Machine-learning estimates, not calculations

α-SnO, beryllium replacing tin complexed with a copper interstitial by estimated HSE06 -> binding energy (energy released on pairing) for Fermi level at the conduction band minimum 1.11 eV
alpha-Al₂O₃, oxygen vacancy complexed with an aluminum interstitial by surrogate HSE06 (remark: shallow levels aren't counted) -> donor ionization energy (0/+) 1.2 eV
wurtzite GaN (P63mc), Li on Ga's site next to interstitial Fe by ML-predicted HSE06 -> binding energy (energy released on pairing) for neutral defects 4.98 eV
monoclinic HfO₂, lithium replacing hafnium complexed with an iron interstitial by estimated HSE06 -> binding energy (energy released on pairing) for neutral defects 7.08 eV
cubic diamond (C), arsenic on a lattice site complexed with an iron interstitial by surrogate HSE06 (remark: shallow levels aren't counted) -> acceptor ionization energy (-/0) 4.66 eV
α-quartz SiO₂ (No. 154), lithium replacing silicon complexed with a copper interstitial by estimated HSE06 -> binding energy (energy released on pairing) for Li_Si⁻ + Cuᵢ⁺ → (Li_Si–Cuᵢ)⁰ 3.45 eV
monoclinic ZrO₂, tantalum replacing zirconium complexed with a chlorine interstitial by ML-predicted HSE06 (remark: shallow levels aren't counted) -> (2+/3+) thermodynamic transition level above the valence band edge 0.31 eV
Si, vacancy-mediated palladium diffusion on the silicon sublattice, neutral by estimated r²SCAN -> migration barrier 1.17 eV
CdTe, sodium replacing cadmium complexed with a potassium interstitial by ML-HSE06 -> binding energy (energy released on pairing) for Na_Cd⁻ + Kᵢ⁺ → (Na_Cd–Kᵢ)⁰ 0.47 eV
InGaZnO4 (P2/m), B on Ga's site next to interstitial K, an ordered alloy by ML-predicted HSE06 (remark: shallow levels aren't counted) -> (+/2+) thermodynamic transition level below the conduction band edge 2.93 eV
AlN, chlorine replacing nitrogen complexed with a sodium interstitial by ML-predicted HSE06 (remark: shallow levels aren't counted) -> acceptor ionization energy (-/0) 5.54 eV
ordered Hf₀.₅Zr₀.₅O₂ (No. 7), lithium replacing zirconium complexed with a hafnium vacancy, ordered arrangement of the alloy atoms by ML-predicted HSE06 -> binding energy (energy released on pairing) for Li_Zr³⁻ + V_Hf⁻ → (Li_Zr–V_Hf)⁴⁻ 0.42 eV
cubic Sc₂O₃, silver replacing scandium complexed with a hydrogen interstitial by estimated HSE06 (remark: shallow levels aren't counted) -> acceptor ionization energy (-/0) 1.64 eV
diamond-cubic Ge (Fd-3m), Al on Ge's site next to interstitial Co by estimated HSE06 -> binding energy (energy released on pairing) for Al_Ge⁻ + Coᵢ⁺ → (Al_Ge–Coᵢ)⁰ 0.5 eV
rhombohedral LaAlO₃ (No. 167), copper replacing aluminum complexed with a chlorine interstitial by ML-estimated HSE06 (remark: shallow levels aren't counted) -> (3-/2-) thermodynamic transition level above the valence band edge 3.66 eV
monoclinic Ga₂O₃, molybdenum replacing gallium complexed with a beryllium interstitial by estimated HSE06 (remark: shallow levels aren't counted) -> (0/2+) thermodynamic transition level above the valence band edge 3.96 eV
hexagonal La₂O₃, cadmium replacing lanthanum complexed with phosphorus replacing oxygen by ML-HSE06 (remark: shallow levels aren't counted) -> (0/2+) thermodynamic transition level above the valence band edge 2.74 eV
4H-SiC, niobium replacing carbon complexed with scandium replacing silicon by surrogate HSE06 -> binding energy (energy released on pairing) for Nb_C⁰ + Sc_Si⁻ → (Nb_C–Sc_Si)⁻ 0.54 eV
bixbyite Y₂O₃, interstitial boron diffusion, -1 charge state by ML-predicted r²SCAN -> migration barrier 1.96 eV
zinc-blende GaAs (F-43m), Ge on Ga's site next to P on Ga's site by ML-HSE06 -> binding energy (energy released on pairing) for Ge_Ga⁺ + P_Ga⁰ → (Ge_Ga–P_Ga)⁺ 0.13 eV
h-BN (No. 194), lutetium replacing boron complexed with a nitrogen interstitial by ML-estimated HSE06 (remark: shallow levels aren't counted) -> (2-/-) thermodynamic transition level above the valence band edge 4.63 eV
β-Si3N4 (P63/m), S on N's site next to Ta on Si's site by estimated HSE06 -> binding energy (energy released on pairing) for S_N⁻ + Ta_Si⁻ → (S_N–Ta_Si)²⁻ 1.4 eV